Properties predicted by machine learning for materials that may not exist (not first-principles results):

Formula	Space group	Case	Theory	Remark	Valence band maximum below the vacuum level [eV]
monoclinic GeO(31-1)	C2/c, No. 15	-	ML-r²SCAN	-	5.14
NaDyCdTe3	Cmcm	(310) surface	ML-r2SCAN+rVV10	4f levels left out	5.11